Machine-learning estimates, not calculations

Calculations on a pair made of lithium at an interstitial site and hafnium-site yttrium (Li_i–Y_Hf) in monoclinic hafnium(IV) oxide with ML-HSE06 yield a binding energy (positive if they attract) (Y_Hf(-1) + Li_i(0) → Y_Hf–Li_i(-1)) of 0.17 eV.

With ML-predicted HSE06, we obtain for a pair made of aluminum-site tungsten and aluminum-site nickel (W_Al–Ni_Al) in wurtzite aluminium nitride a binding energy (positive if they attract) (Ni_Al(-1) + W_Al(+1) → Ni_Al–W_Al(0)) of 0.69 eV.

Calculations on interstitial C next to interstitial Cr in C (Fd-3m) with ML-estimated HSE06 yield a binding energy (positive if they attract) (C_i(0) + Cr_i(0) → C_i–Cr_i(0)) of 5.87 eV.

Calculations on a pair made of a substitutional zinc dopant and a substitutional silver dopant (Zn_Si–Ag_Si) in elemental silicon-I with ML-predicted HSE06 yield a binding energy (positive if they attract) (Ag_Si(0) + Zn_Si(-1) → Ag_Si–Zn_Si(-1)) of 1.69 eV.